a Cu2Zn3CrO8(1 1 0) slab (P222_1) was studied in ML-r2SCAN meta-GGA, where its valence band maximum below the vacuum level equals 6.1 eV.
KBa2AsO (Pnma) was studied in ML-GW (G₀W₀@HSE06), where its estimated energy gap equals 2.0 eV.
Within ML-r2SCAN meta-GGA, Zr3Mo on amorphous ZrO2 (remark: a learned potential made the glass; this method failed a lab check) is found to have an effective work function (EWF) of 3.7 eV.
Within ML-HSE06 hybrid DFT, BiCoO(MnO4) (P2_1/c) is found to have an ε_inf of 6.7.
Within ML-r2SCAN+rVV10, ZnGa2GeAs4 (I-42m) is found to have a shear modulus μ of 46 GPa.
Tl3Sn2Rh3F22 (R-3m) was studied in ML-r2SCAN meta-GGA (remark: without LO-TO splitting), where its highest Γ-point phonon frequency equals 640 1/cm.
Within ML-r2SCAN+rVV10, glassy Zr0.75Ga0.2Nb0.05O1.925 (remark: a learned potential made the glass) is found to have an E of 133 GPa.
Within ML-r2SCAN+rVV10, a cubic HfW2(111)/monoclinic ScNbO4(110) junction (remark: this method failed a lab check) is found to have a work of separation of 2.8 J/m^2.
Within ML-r2SCAN+rVV10 with HSE06 band edges, cubic BaTe(100) deposited on hexagonal Na3P(0001) is found to have a VBO (BaTe − Na3P) of -0.7 eV.
the InAlAs2(110)–PtSi interface was studied in ML-r2SCAN meta-GGA, where its interface energy per unit area equals 0.7 J/m^2.
Within ML-r2SCAN meta-GGA, Ca2CuZn6 (P-3m1) is found to have an estimated energy gap of 0.0 eV.
C7H7NO3S (P-1) was studied in ML-r2SCAN, quasi-harmonic to first order, where its α_V/3 at 300 K (r2SCAN) equals 22 ×10⁻⁶ K⁻¹.
Within ML-r2SCAN with HSE06 band edges, the Ge(110)–YRh interface (remark: this method failed a lab check) is found to have an electron injection barrier of 0.5 eV.
B on Si's site in Ru2Si3 (Pbcn) was studied in ML-HSE06 hybrid DFT (remark: further charges may be stable), where its transition level ε(1-/0) measured from the VBM equals 0.0 eV.
Pd(001)/TiO2-ended SrTiO3(001) (cubic perovskite type) was studied in ML-r2SCAN+rVV10 with HSE06 band edges, where its electron injection barrier equals 0.8 eV.
Within ML-r2SCAN meta-GGA, Lu2O2S (P-3m1) is found to have a conduction-band effective mass of 0.6 m0.
glassy Hf0.74Si0.14Al0.12OxNy (N/(N+O) = 0.5) was studied in ML-r2SCAN+rVV10 (remark: a learned potential made the glass), where its mass density (ρ) equals 8.5 g/cm3.
Within ML-HSE06, on the structure from r2SCAN+U, PbCo3Ti4O12 (Im-3) is found to have an ε_inf of 6.7.
Within ML-HSE06 with spin–orbit coupling, an AlSb/Al0.5Ga0.5As heterostructure on a (110) GaP substrate (remark: this method failed a lab check) is found to have a CBO (Al0.5Ga0.5As − AlSb) of 0.6 eV.
Within ML-r2SCAN meta-GGA, SiGe2S3I4Cl2 (P4/nmm) is found to have a ΔE_f of -0.6 eV/atom.
Within ML-r2SCAN+rVV10 with HSE06 band edges, a V_Ag center in ZnCd2Ga3Ag3Se9 (R-3) (in the growth environment that most promotes this defect) (remark: further charges may be stable) is found to have an E_form (E_F at midgap) of 0.2 eV.
Within ML-r2SCAN meta-GGA, a single antimony impurity atom in Ti (P6_3/mmc) is found to have a solution energy relative to the elemental solute of -1.3 eV.
Sr4CaSi2 (C2/m) was studied in ML-r2SCAN meta-GGA, where its compression modulus equals 24 GPa.